Surrogate-model predictions

[ML-predicted HSE06] 4H-SiC, N_i defect directly beside substitutional Be on the Si site (remark: shallow levels aren't counted): energy of the 0/-1 transition above the valence band top = 1.41 eV